{"formula": "1L phosphorene on a VS2 electrode", "xc": "ML-r2SCAN+rVV10", "unrelaxed work of separation [J/m²]": 0.33}
{"formula": "RhPt2Si3", "sg": "Fm-3m", "xc": "ML-DFT (r2SCAN)", "bulk modulus [GPa]": 200}
{"formula": "(0001)-oriented Ti2Zn3B6 surface", "sg": "R-3m", "xc": "ML-DFT (r2SCAN)", "surface energy [J/m²]": 0.83}
{"formula": "TiV2", "sg": "I4/mmm", "xc": "ML-DFT-PBEsol", "bulk modulus [GPa]": 160}
{"formula": "SiCOF5", "sg": "P1", "xc": "ML-r2SCAN+rVV10", "shear modulus [GPa]": 7.4}
{"formula": "amorphous SiO2/HfO2 stack with an oxide layer whose cations are 75% barium and 25% lead", "xc": "ML-DFT (r2SCAN)", "remark": "a learned potential made the glass; this method failed a lab check; the HfO2 is largely crystalline", "threshold shift [V]": -1.317}
{"formula": "K0.5Ag0.5SbO3–K0.5Ag0.5NbO3 heterointerface, (001) orientation, at the in-plane lattice constant of SrSnO3", "xc": "an ML model of a dielectric-dependent hybrid with spin–orbit coupling", "remark": "this method failed a lab check", "electron barrier from the first layer into the second [eV]": 1.41}
{"formula": "Ga9Fe8Ni3", "sg": "P-1", "case": "Ga_Fe + Fe_Ga antisite pair, charge: 0", "xc": "ML-DFT (r2SCAN)", "energy to exchange two nearby atoms [eV]": 0.32}
{"formula": "Mn3Fe3Sn6Se8S4", "sg": "C2", "xc": "ML-DFT (r2SCAN)", "bulk modulus [GPa]": 39.4}
{"formula": "C13H10N2O6", "sg": "P-1", "xc": "ML-r2SCAN+rVV10", "mean electron effective mass [electron masses]": 7.4}
{"formula": "amorphous B56Si30Mg14 oxynitride with 23% N", "xc": "ML-r2SCAN with HSE06's shift", "remark": "a learned potential made the glass; this method failed a lab check", "predicted Tauc gap [eV]": 5.62}
{"formula": "melt-quenched amorphous Si–Al–O–N (24.5 at.% Si, 15.7 at.% Al, 34.1 at.% O and 25.7 at.% N)", "xc": "ML-r2SCAN+rVV10", "remark": "a learned potential made the glass", "Young's modulus [GPa]": 167}